Please note that all values here are machine-learned estimates of the indicated method's results, not actual calculations or measurements. Some random noise has been added.

Surrogate HSE06 puts the attachment energy (one extra neutral interstitial joining a neutral cluster, positive if bound) for the defect in Si made by adding one Ti atom in an interstitial position to a complex of one vacancy and two Ge on adjoining lattice sites at about 3.52 eV.
With exchange and correlation described by surrogate HSE06, the total binding energy for a vacancy decorated with two B and two S on adjacent substitutional sites in Si (remark: all defects neutral) is 6.9 eV.
Using surrogate HSE06, we find that the pair binding strength (energy by which the neutral pair lies below its separate neutral constituents) for SiGe, ordered as zinc blende (the real alloy is random) with the O interstitial sitting right next to one Na atom in place of a host Si atom is 1.5 eV.
Surrogate HSE06 predicts the pair binding energy (energy of the isolated neutral defects minus that of the neutral pair) for a single Bi atom replacing Ge directly beside the Zn_i defect in Ge to be 0.45 eV.
The surrogate HSE06 prediction for the pairing energy (isolated neutral defects minus neutral pair, positive if bound) of Ge (Fd-3m) containing Se occupying one Ge site and interstitial Nb as nearest neighbours is 1.3 eV.
The table lists the surrogate HSE06 cluster binding energy (isolated neutral vacancy and dopants minus the neutral cluster) for the Al2CV cluster in germanium as about 0.9 eV.
The surrogate HSE06 prediction for the binding energy (energy released when two neutral defects form a neutral pair) of the Pd interstitial and Mg on the Ge sublattice in adjacent positions in the SiGe, ordered as zinc blende (the real alloy is random) lattice is about 2.2 eV.
Checked the surrogate HSE06 defect-pair binding energy for a complex of a vacant Ge site and the Ta interstitial at nearest-neighbour separation in SiGe (remark: all defects neutral) and got about 2.6 eV.
In the case of one Pd atom in an interstitial position adjacent to the Mn-on-Si substitution in SiGe, ordered as zinc blende (the real alloy is random), the defect binding energy (pair and separate parts all uncharged, positive means bound) from surrogate HSE06 is 1.6 eV.
[surrogate HSE06] The pair binding energy (neutral charge states, negative if unbound) for Na at a site normally held by Ge and Si substituting for Ge in adjacent positions in the Ge lattice is 0.1 eV.
The surrogate HSE06 functional places the pairing energy (isolated neutral defects minus neutral pair, positive if bound) for one Ta atom in an interstitial position in the first coordination shell of Ag occupying one Si site in SiGe at 2.0 eV.
System: the first-neighbour pair formed by Ru on a host lattice site and an interstitial Na atom in Ge; functional: surrogate HSE06; pairing energy (isolated neutral defects minus neutral pair, positive if bound): about 0.78 eV.
The surrogate HSE06 functional places the trap binding energy (last interstitial only, all species neutral, positive if trapped) for the complex formed when the C_i defect joins a monovacancy with four Be substituted in its first shell in germanium at 3.6 eV.
In surrogate HSE06, the complex binding energy (sum of the two neutral formation energies minus that of the neutral pair) associated with a defect pair in germanium with one Zr atom in place of a host Ge atom next to the Mo-on-Ge substitution is 1.6 eV.
For the total association energy (energy released when the vacancy and all dopants come together, all species neutral) of the vacancy-centred S3BV cluster in Si, surrogate HSE06 yields 9.1 eV.
If surrogate HSE06 is used for H at an interstitial site bound to a vacant site bordered by four Ga in substitutional positions in silicon, the resulting attachment energy (one extra neutral interstitial joining a neutral cluster, positive if bound) is 2.3 eV.
